crystal; space group; theory; result
Ni-Ga compound NiGa4; Ccce; ML-r²SCAN; transverse contraction ratio 0.315
CdGa2As2O7; R32; ML-HSE; αe 18.8 Å³ per formula unit